SnS (100) [Pnma] on PbTiO₃ (100) [Pm3̄m] by ML-r2SCAN+rVV10 with HSE06 band edges => Ec(SnS) - Ec(PbTiO₃) 0.10 eV
P-4m2 AlGaAs2(100) [zincblende (110)] on P4/nmm PrOBr(001) by ML-r2SCAN+rVV10 with HSE06 band edges (remark: 4f levels left out) => Ec(AlGaAs₂) - Ec(PrOBr) -1.33 eV